Properties predicted by machine learning for known or invented materials:

Formula	Space group	Case	Method	Surface energy γ [J/m^2]
monoclinic MgLu2Ta2O9	Cc	(10-1) surface	ML-r2SCAN meta-GGA	1.36